Approximate values from a learned model for possibly hypothetical materials (not first-principles results).

We ran ML-r2SCAN meta-GGA on La2W3Si4 [P21/c] and found that its largest principal plasma frequency is 2.10 eV.

We ran ML-r2SCAN meta-GGA on SrFeNiP₂ [P4/mmm, tetragonal] and found that its largest principal plasma frequency is 2.95 eV.

When K₉Ag₃O₇ [P6₃/m, hexagonal] is calculated with ML-r2SCAN meta-GGA, the largest principal plasma frequency is 0.85 eV.

When MnTi6S12 [C2/m] is calculated with ML-r2SCAN meta-GGA, the largest principal plasma frequency is 2.31 eV.

When In₄GeAs₂Se [P2/m, monoclinic] is calculated with ML-r2SCAN+rVV10, the largest principal plasma frequency is 3.88 eV.

We ran ML-r2SCAN meta-GGA on Ba2Ir4CuSn3 [P-4m2] and found that its largest principal plasma frequency is 3.41 eV.

We ran ML-r2SCAN+rVV10 on Am₅Bi₃ [P6₃/mcm, hexagonal] and found that its largest principal plasma frequency is 1.53 eV.

When Sr₅Ga₂Ag₃Sn₂Au₂ [Pmmm, orthorhombic] is calculated with ML-r2SCAN meta-GGA, the largest principal plasma frequency is 3.88 eV.

When ScZnIn [P6₃mc, hexagonal] is calculated with ML-r2SCAN meta-GGA, the largest principal plasma frequency is 2.70 eV.

We ran ML-r2SCAN meta-GGA on Ni₃Rh₄Ru [C2/m, monoclinic] and found that its largest principal plasma frequency is 5.13 eV.

When Ca₃Cu₄Sn₂₃Pd₁₅ [Immm, orthorhombic] is calculated with ML-r2SCAN meta-GGA, the largest principal plasma frequency is 4.12 eV.

When Sr₂IrAg [Amm2, orthorhombic] is calculated with ML-r2SCAN meta-GGA, the largest principal plasma frequency is 2.26 eV.

When CoRuP4 [P2/m] is calculated with ML-r2SCAN meta-GGA, the largest principal plasma frequency is 3.38 eV.

When La₂TiIr₄Ga₃ [P4̄m2, tetragonal] is calculated with ML-r2SCAN meta-GGA, the largest principal plasma frequency is 3.16 eV.

We ran ML-r2SCAN meta-GGA on La₃Nb₂ [R3̄, rhombohedral] and found that its largest principal plasma frequency is 2.51 eV.

We ran ML-r2SCAN meta-GGA on Ca2YRh4Ga3 [P-4m2] and found that its largest principal plasma frequency is 3.23 eV.

We ran ML-r2SCAN meta-GGA on PdPtGe₂ [Pmn2₁, orthorhombic] and found that its largest principal plasma frequency is 5.09 eV.

When AsSc₂Se₄ [Cmcm, orthorhombic] is calculated with ML-r2SCAN meta-GGA, the largest principal plasma frequency is 4.22 eV.

When MgMoIn3 [Cmcm] is calculated with ML-r2SCAN meta-GGA, the largest principal plasma frequency is 3.56 eV.

We ran ML-r2SCAN meta-GGA on Ti₅MoIn₂ [I4/mmm, tetragonal] and found that its largest principal plasma frequency is 2.62 eV.

When Ag3Zn2 [C2/m] is calculated with ML-r2SCAN meta-GGA, the largest principal plasma frequency is 8.77 eV.

We ran ML-r2SCAN meta-GGA on InMg₁₁Pt [C2/m, monoclinic] and found that its largest principal plasma frequency is 5.57 eV.

We ran ML-r2SCAN meta-GGA on MnCoSi [Pnma] and found that its largest principal plasma frequency is 3.08 eV.

We ran ML-r2SCAN meta-GGA on Bi3Ca2 [R-3] and found that its largest principal plasma frequency is 3.70 eV.

When IrAl3 [Pmmn] is calculated with ML-r2SCAN meta-GGA, the largest principal plasma frequency is 5.13 eV.

We ran ML-r2SCAN meta-GGA on Pd₆NiZn [C2/m, monoclinic] and found that its largest principal plasma frequency is 4.50 eV.

We ran ML-r2SCAN meta-GGA on Zr4CAl2As [P-3m1] and found that its largest principal plasma frequency is 3.79 eV.

When Mn₃NiGa₄ [Pmmm, orthorhombic] is calculated with ML-r2SCAN meta-GGA, the largest principal plasma frequency is 3.96 eV.

We ran ML-r2SCAN meta-GGA on Hf₃Ti₂In₃ [Immm, orthorhombic] and found that its largest principal plasma frequency is 2.95 eV.

When Sr₅In₄Mn [P4/mmm, tetragonal] is calculated with ML-r2SCAN meta-GGA, the largest principal plasma frequency is 4.71 eV.

We ran ML-r2SCAN meta-GGA on Sr₂Ni₃Cu [P6₃/mmc, hexagonal] and found that its largest principal plasma frequency is 3.28 eV.

When YMg₂P₂ [P4/mmm, tetragonal] is calculated with ML-r2SCAN meta-GGA, the largest principal plasma frequency is 4.79 eV.